Estimates, from a fitted model

# ML-estimated volume modulus [GPa]; ML-estimated formation energy [eV/at.]; ML-estimated atomic volume [Å³]; ML-estimated shear modulus G [GPa]; ML-estimated highest zone-centre phonon frequency [cm⁻¹]
N3SmZn = 140 -0.59 12.7 66 1000
Mn2O0.0457N0.8683 = 150 -0.40 10.6 90 610
Au0.8Ag0.2PCe = 90 -1.07 22 41 270
Li2O5TbZr = 110 -3.22 11.7 67 740
Im-3m CoMoTi = 200 -0.22 14.2 73 320
NNi2 = 200 0.06 9.5 66 610
Be3Al2Te6O18 = 55 -1.91 13.3 36 950
LaFeAsO0.96F0.04 = 90 -2.01 17.7 45 450